Calculated results with some random noise added

| Compound | Symmetry | System | Theory | Remark | Result |
|---|---|---|---|---|---|
| Ge | - | S_Ge | approximate HSE06 | - | (2+/1+) level's depth below the conduction band minimum 0.63 eV |
| baddeleyite-type HfO2 | - | C_O-In_Hf complex | approximate HSE06 | the host may rearrange around C_O–In_Hf(+2) | (2+/0) level's depth below the conduction band minimum 2.97 eV |
| Ni | - | helium interstitial migration | approximate r²SCAN | - | migration barrier for 3D diffusion 0.14 eV |
| 4H-SiC | - | V_C-mediated O_C diffusion, charge state +2 | approximate HSE06 | - | migration energy for two-dimensional diffusion in the (0 0 1) plane 4.69 eV |
| 2H-MoS2 | - | O_S-Ti_Mo complex | approximate HSE06 | - | binding energy (positive if bound) for O_S× + Ti_Mo× → (O_S-Ti_Mo)× 0.13 eV |
| bixbyite In2O3 | Ia-3 | C on O's site next to interstitial F | approximate HSE06 | C_O–F_i(+2) can rearrange into a lower defect; at or just beyond a band edge in HSE06 | (2+/0) level relative to the valence band maximum 2.79 eV |
| C | Fd-3m | Mg on C's site next to a vacancy of C | approximate HSE06 | - | (0/1-) level relative to the valence band maximum 2.54 eV |
| CuAu-I ordered InGaAs2 | P-4m2 | S on As's site next to Zn on Ga's site, an ordered alloy | approximate HSE06 | - | binding energy (positive if bound) for S_As• + Zn_Ga′ → (S_As-Zn_Ga)× 0.86 eV |
| GaN | - | Be_Ga-Li_Ga complex | approximate HSE06 | the host may rearrange around Be_Ga–Li_Ga(0) | binding energy (positive if bound) for Be_Ga× + Li_Ga× → (Be_Ga-Li_Ga)× 1.27 eV |
| rutile SnO2 | - | Ga_Sn-Ta_Sn complex | approximate HSE06 | - | binding energy (positive if bound) for Ga_Sn′ + Ta_Sn• → (Ga_Sn-Ta_Sn)× 1.02 eV |
| diamond cubic Si | Fd-3m | Al on Si's site next to As on Si's site | approximate HSE06 | - | binding energy (positive if bound) for Fermi energy at the valence band edge 0.87 eV |
| beta-Ga2O3 | C2/m | Cl on O's site next to Cl on O's site | approximate HSE06 | - | binding energy (positive if bound) for neutral defects -0.02 eV |
| AlN | - | S_N-Zr_Al complex | approximate HSE06 | - | binding energy (positive if bound) for neutral defects 1.76 eV |
| low quartz (SiO2) | - | Ge_Si-Cu_i complex | approximate HSE06 | - | binding energy (positive if bound) for Fermi energy at the valence band edge -0.04 eV |
| monoclinic ordered Hf0.5Zr0.5O2 | Pc | W_Hf-Y_Hf complex, chemically ordered alloy | approximate HSE06 | some electrons of W_Hf–Y_Hf(-5) may be the host's own; W_Hf–Y_Hf(-5) may not be converged; some electrons of W_Hf(-6) may be the host's own; W_Hf(-6) may not be converged; the host may rearrange around W_Hf(-6) | binding energy (positive if bound) for Fermi energy at the conduction band edge -0.62 eV |
| cubic Y2O3 | - | Ca_Y-V_Y complex | approximate HSE06 | - | binding energy (positive if bound) for Ca_Y′ + V_Y′′ → (Ca_Y-V_Y)′′′ -0.22 eV |
| GaAs | - | V_As-mediated N_As diffusion, charge state +1 | approximate r²SCAN | - | migration barrier for 3D diffusion 2.89 eV |
| ZnO | - | Ag_Zn-F_O complex | approximate HSE06 | - | binding energy (positive if bound) for Fermi energy at mid-gap 0.78 eV |
| AlAs | - | manganese interstitial migration, charge state +2, unpaired electrons: 5 | approximate HSE06 | - | migration barrier for 3D diffusion 0.56 eV |
| beta-Si3N4 | - | Al_Si-Al_Si complex | approximate HSE06 | - | (1-/2-) level's depth below the conduction band minimum 4.35 eV |
| tetragonal SrTiO3 | I4/mcm | V_Sr | approximate HSE06 | sensitive to the host's soft mode; the perfect host can distort, which the reference lacks; the host may rearrange around v_Sr(0) | (0/2-) level relative to the valence band maximum 0.56 eV |
| YOF | R-3m | Na migration by the interstitial mechanism, rhombohedral, charge +1 | approximate HSE06 | - | migration energy for two-dimensional diffusion in the (0 0 1) plane 2.93 eV |
| C54 TiSi2 | - | boron interstitial migration | approximate r²SCAN | - | E_mig along [1 1 0] 2.04 eV |
| zircon-type ZrSiO4 | - | antimony interstitial migration, charge state -1 | approximate HSE06 | - | E_mig along [0 0 1] 0.35 eV |
| bulk 2H-WSe2 | - | copper interstitial migration, charge state +1 | approximate HSE06 | - | migration energy for two-dimensional diffusion in the (0 0 1) plane 0.15 eV |
| ZnSe | - | gallium interstitial migration, charge state +1 | approximate r²SCAN | - | migration barrier for 3D diffusion 0.48 eV |
| hexagonal La2O3 | P-3m1 | Hf on La's site next to a vacancy of La | approximate HSE06 | - | (0/2-) level relative to the valence band maximum 1.87 eV |
| MgO | - | V_Mg | approximate HSE06 | - | (2+/1+) level relative to the valence band maximum 0.46 eV |
| monoclinic ZrO2 | P21/c | Sc_Zr-F_i complex | approximate HSE06 | Sc_Zr–F_i can rearrange into a lower defect; F_i can rearrange into a lower defect | binding energy (positive if bound) for Sc_Zr′ + F_i′ → (Sc_Zr-F_i)′′ -0.09 eV |
| rhombohedral LaAlO3 | - | germanium interstitial migration, charge state +4 | approximate r²SCAN | - | E_mig along [1 2 -1] 1.38 eV |
| α-Al2O3 | R-3c | F_O-La_Al complex | approximate HSE06 | - | binding energy (positive if bound) for neutral defects 1.13 eV |
| cubic Sc2O3 | Ia-3 | N on O's site next to interstitial H | approximate HSE06 | - | binding energy (positive if bound) for N_O′ + H_i• → (N_O-H_i)× 1.34 eV |